# Approximate values from a learned model for known or invented materials

ML-DFT (r2SCAN) run on Ag₂O₄SiZn [Pc] finished: optical permittivity ε_opt = 4.02